Surrogate-model predictions

We ran ML-DFT (r2SCAN) on Ta_i diffusion in zinc-blende ZnS (q=0) and found that its migration barrier is 1.17 eV.
We ran ML-estimated DFT (r2SCAN) on Fe_i diffusion in bixbyite scandium(III) oxide (q=+1) and found that its migration barrier is 1.08 eV.
When H_i diffusion in orthorhombic nickel monosilicide is calculated with estimated DFT (r2SCAN), the migration barrier is 0.56 eV.
When the Br–vacancy pair moving on the O sublattice in rutile germanium oxide (q=+1) is calculated with ML-predicted DFT (r2SCAN), the migration barrier is 3.53 eV.
When Sn migration by the interstitial mechanism in GaP [F-43m] (zinc-blende, charge +2) is calculated with ML-DFT (r2SCAN), the migration barrier is 1.35 eV.
We ran ML-estimated DFT (r2SCAN) on C_i diffusion in zinc-blende cadmium(II) telluride (q=-2) and found that its migration barrier is 0.92 eV.
When S migration by the vacancy mechanism in ZnSe [F-43m] (zinc-blende, on Se's site, paired with a vacancy of Se, charge 0) is calculated with surrogate DFT (r2SCAN), the migration barrier is 2.18 eV.
When Ta_i diffusion in ordered ferroelectric hafnium zirconate (q=+5) is calculated with surrogate DFT (r2SCAN), the migration barrier is 2.47 eV.
When Ge_i diffusion in wurtzite beryllia (q=+4) is calculated with surrogate DFT (r2SCAN), the migration barrier is 2.58 eV.
We ran ML-DFT (r2SCAN) on N_i diffusion in polar orthorhombic hafnium dioxide (q=+3) and found that its migration barrier is 0.93 eV.
When Pd_i diffusion in zinc-blende ZnTe (q=0) is calculated with estimated DFT (r2SCAN), the migration barrier is 0.37 eV.
When Br_i diffusion in bixbyite indium sesquioxide (q=+3) is calculated with ML-estimated DFT (r2SCAN), the migration barrier is 1.46 eV.